Estimated by a model fitted to DFT

Calculations on hexagonal C (0001) grown on hexagonal Ti<sub>2</sub>GaN (0001) with estimated r²SCAN+rVV10 yield a work of separation of 2.18 J/m².
Calculations on cubic Cu<sub>3</sub>Au (110) grown on cubic LaRu<sub>2</sub> (100) with estimated r²SCAN+rVV10 yield a work of separation of 3.1 J/m².
Calculations on cubic CoAl (110) grown on cubic LaTe (100) with estimated r²SCAN+rVV10 yield a work of separation of 1.7 J/m².
With estimated r²SCAN+rVV10, we obtain for orthorhombic YSi (001) grown on orthorhombic Sr<sub>3</sub>Sn<sub>2</sub>O<sub>7</sub> (100) (remark: this method failed a lab check: work of separation) a work of separation of 1.26 J/m².
With estimated r²SCAN+rVV10, we obtain for P212121 BaSiO3(001) on Pna21 BeSiN2(100) a work of separation of 2.51 J/m².
With estimated r²SCAN+rVV10, we obtain for P6/mmm HfB2(0001) on Fd-3m ZrW2(110) a work of separation of 5.97 J/m².
With estimated r²SCAN+rVV10, we obtain for tetragonal MoO<sub>2</sub> (100) grown on monoclinic Ir<sub>4</sub>Si<sub>5</sub> (100) a work of separation of 1.48 J/m².
With estimated r²SCAN+rVV10, we obtain for hexagonal Tm (0001) grown on cubic LaPt<sub>2</sub> (111) a work of separation of 3.07 J/m².
With estimated r²SCAN+rVV10, we obtain for cubic LaMg<sub>3</sub> (110) grown on tetragonal HgCdTe<sub>2</sub> (100) [zincblende (110)] (remark: this method failed a lab check: work of separation) a work of separation of 1.58 J/m².
Calculations on cubic NiSi<sub>2</sub> (111) grown on cubic TiIr<sub>3</sub> (100) with estimated r²SCAN+rVV10 yield a work of separation of 4.59 J/m².
With estimated r²SCAN+rVV10, we obtain for I41/a BaWO4(001) on Pm-3m KMgF3(100) a work of separation of 0.92 J/m².
Calculations on cubic Fe<sub>4</sub>N (111) grown on trigonal Ta<sub>2</sub>N (11-2-1) with estimated r²SCAN+rVV10 yield a work of separation of 4.25 J/m².
Calculations on Pm-3m ScPt3(110) on P4/mmm MnIr(110) with estimated r²SCAN+rVV10 yield a work of separation of 4.6 J/m².
With estimated r²SCAN+rVV10, we obtain for trigonal CaSb<sub>2</sub>O<sub>6</sub> (10-12) grown on tetragonal WO<sub>3</sub> (001) a work of separation of 0.7 J/m².
Calculations on tetragonal Ba<sub>3</sub>SiO<sub>5</sub> (001) grown on cubic YN (100) with estimated r²SCAN+rVV10 yield a work of separation of 0.85 J/m².
With estimated r²SCAN+rVV10, we obtain for cubic Cu<sub>3</sub>Au (100) grown on tetragonal TaP (001) a work of separation of 4.12 J/m².